These calculated values have been blurred a little, so none is exact

crystal  space group  system  method  remark  result
h-BN  P63/mmc  substitutional oxygen on the nitrogen sublattice beside nitrogen on the boron site  approximate HSE06  some electrons of N_B–O_N(-2) may be the host's own  ε(-1/-2) − E_V 4.7 eV
HfO2  -  -4 state of Sn_Hf with a neighbouring V_Hf, monoclinic  approximate r2SCAN  -  diffusion barrier (along [0 0 1]) 2.88 eV